ML-r2SCAN+rVV10 predicts that I4/mcm Ta$_{2}$Ni(101) on a P4/nmm AgLaOS(102) substrate (remark: this method failed a lab check) has a work of separation per unit area of 2.63 J/m2.

ML-HSE06 gives a (201)-oriented Mg$_{2}$Nb$_{2}$O$_{7}$ surface in C2/m (from the bulk band edges) an E$_{vac}$ − E$_{VBM}$ of 9.31 eV.

an ML model of a dielectric-dependent hybrid + SOC predicts that the β-In$_{0.25}$Ga$_{1.75}$O$_{3}$/β-Al$_{0.75}$In$_{0.5}$Ga$_{0.75}$O$_{3}$ interface grown on β-Al$_{0.5}$Ga$_{1.5}$O$_{3}$(010) (remark: this method failed a lab check) has a valence-band offset (β-In$_{0.25}$Ga$_{1.75}$O$_{3}$ minus β-Al$_{0.75}$In$_{0.5}$Ga$_{0.75}$O$_{3}$) of -0.09 eV.

ML-r2SCAN gives the Al host with La solute at T = 900 K a GB segregation free energy of -1.78 eV.